* MgAs (Pbca), T = 300 K: ML-r²SCAN lattice thermal conductivity 4.2 W/(m K)